Estimates for ideal, clean interfaces

## Ti (0001) (P63/mmc)/SrS2 (100) (I4/mcm)
ML-estimated r2SCAN+rVV10 results
remark: this method failed a lab check: work of separation
work of separation: 3.78 J/m²

## R-3m PdCoO2(0001) on R-3m Ba3V2O8(0001)
ML-estimated r2SCAN+rVV10 results
remark: this method failed a lab check: work of separation
work of separation: 1.31 J/m²

## HfTe3 (001) (P21/m)/Cu2ZnSiTe4 (001) (I-42m)
ML-estimated r2SCAN+rVV10 results
remark: this method failed a lab check: work of separation
work of separation: 0.43 J/m²

## interface between CuAu (101) and wurtzite-type BeO (11−20)
ML-estimated r2SCAN+rVV10 results
remark: this method failed a lab check: a work of adhesion's change between two substrates
work of separation: 0.65 J/m²

## FeAl6 (100) (Cmcm)/HfO2 (100) (P42/nmc)
ML-estimated r2SCAN+rVV10 results
remark: this method failed a lab check: work of separation
work of separation: 1.96 J/m²

## Pm-3m PrHg(110) on Pnma Ir3Si4(100)
ML-estimated r2SCAN+rVV10 results
work of separation: 2.57 J/m²

## Ta2B (101) (I4/mcm)/NbIr3 (110) (Pm-3m)
ML-estimated r2SCAN+rVV10 results
work of separation: 7.27 J/m²

## CaSb2O6 (10-11) (P-31m)/KAgO (110) (I4/mmm)
ML-estimated r2SCAN+rVV10 results
work of separation: 1.2 J/m²